Estimates, from a fitted model

# ML-estimated formation enthalpy per atom [eV/atom]; ML-estimated volume per atom V₀ [Å³]; ML-estimated Debye characteristic temperature [K]; ML-estimated thermal conductivity [W/(m K)]
NaClO2F2 is -1.02 14.66 257 1.1
Mg3SiBr10 is -1.53 29.3 159 0.63
K2Lu2B2WO10 is -2.87 12.94 362 1.7
Co9.8Mo3.2 is -0.05 11.71 506 13
DyYbO3 (dysprosium ytterbium oxide) is -3.84 13.61 399 3.6
KRb2GdCl6 (potassium rubidium gadolinium chloride) is -2.43 33.1 179 1.0
In3Rh0.4Pd1.6 intermetallic is -0.56 19.11 247 45
ZnIn intermetallic is -0.04 20.3 166 100
Sb7Ir3 is -0.43 22.5 300 12
TeI2 (tellurium diiodide) is -0.09 40.2 113 0.9
Hf5O (hafnium oxide) is -1.06 18.74 236 8
NaErSbCl7 is -1.80 27.7 172 0.54
Hg3AsSe4Cl is -0.32 26.4 144 0.37
NbH3 (niobium trihydride) is -0.08 7.06 488 30
MgAs2 (magnesium arsenide) (P21/c) is -0.42 24.1 271 4.1
Zn3S4 is -0.79 19.29 323 2.5
CsRbPbF6 is -2.56 19.54 154 1.1
Na2CdSi (sodium cadmium silicide) is -0.10 25.0 254 1.6
Nd2Ge2O7 (neodymium pyrogermanate) is -2.90 13.26 435 2.2
Ce2Ti3O10 is -3.47 12.28 493 4.3
Ga5Ni2 intermetallic is -0.31 14.96 362 43
Li8CeSe6 (lithium cerium selenide) is -1.52 20.0 302 2.1
Y5P3 (yttrium phosphide) is -1.45 24.0 332 4.8
K2CuMoCl8 (potassium copper molybdenum chloride) is -1.43 25.8 178 0.79